Estimated by a model fitted to DFT

## tetragonal Ba2SnO4(001)/hexagonal CdSe(10-10) interface
ML-predicted r2SCAN+rVV10 results
W_sep: 0.6 J/m²

## I-43d Cu15Si4(110) on F-43m YPtSb(110)
ML-predicted r2SCAN+rVV10 results
remark: this method failed a lab check: work of separation
W_sep: 2.4 J/m²

## cubic LaSe(100)/tetragonal ZnGeP2(110) interface
ML-predicted r2SCAN+rVV10 results
remark: this method failed a lab check: work of separation
W_sep: 1.5 J/m²

## cubic LaH2(111)/1T-PtTe2(0001) interface
ML-predicted r2SCAN+rVV10 results
W_sep: 1.8 J/m²

## cubic CdS(110)/orthorhombic Zn2SnO4(010) [spinel (110)] interface
ML-predicted r2SCAN+rVV10 results
W_sep: 1.4 J/m²

## cubic ScPt(110)/cubic NdSe(100) interface
ML-predicted r2SCAN+rVV10 results
W_sep: 1.4 J/m²

## B-terminated Mo2B(001)/Ba(110) interface
ML-predicted r2SCAN+rVV10 results
remark: this method has passed no lab check, and failed one on pairs that react
W_sep: 2.2 J/m²

## cubic ScNiBi(110)/rhombohedral CaCN2(01-12) interface
ML-predicted r2SCAN+rVV10 results
W_sep: 0.7 J/m²

## hexagonal Ti2InN(0001)/orthorhombic Ir2Si(010) interface
ML-predicted r2SCAN+rVV10 results
W_sep: 5.9 J/m²

## hexagonal K3P(10-10)/monoclinic Ta2O5(100) interface
ML-predicted r2SCAN+rVV10 results
W_sep: 0.7 J/m²

## monoclinic HfTe3(001)/rhombohedral Pd20Te7(01-12) interface
ML-predicted r2SCAN+rVV10 results
W_sep: 1 J/m²

## wurtzite CuI(10-10)/cubic InP(111)B interface
ML-predicted r2SCAN+rVV10 results
W_sep: 0.5 J/m²